Machine-learning estimates, not calculations

Compound  Theory  Remark  Result
tungsten disilicide (101) on top of V2GaC(0001)  ML-predicted r2SCAN+rVV10  -  interface separation energy 4.58 J m⁻²
Pd4Se(100) on top of SrNbO3(100)  ML-predicted r2SCAN+rVV10  -  interface separation energy 2.86 J m⁻²
Si3Ge(210) [diamond structure (310)] on top of potassium lanthanum sulfide (10-14)  ML-predicted r2SCAN+rVV10  -  interface separation energy 0.69 J m⁻²
lanthanum bromide (10-10) on top of zirconium dichloride (0001)  ML-predicted r2SCAN+rVV10  -  interface separation energy 0.21 J m⁻²
antifluorite-structured lithium oxide (110) with a ruthenium aluminide (110) overlayer  ML-predicted r2SCAN+rVV10  this method failed a lab check: a work of adhesion's change between two substrates  work of interfacial separation per unit area 1.41 J m⁻²
lanthanum oxybromide (001) on top of potassium lanthanum sulfide (10-14)  ML-predicted r2SCAN+rVV10  -  interface separation energy 0.25 J m⁻²
ruthenium aluminide (110) on top of iron rhodium (100)  ML-predicted r2SCAN+rVV10  -  interface separation energy 4.11 J m⁻²
Ni2In3(0001) on top of niobium diboride (10-11)  ML-predicted r2SCAN+rVV10  -  interface separation energy 1.9 J m⁻²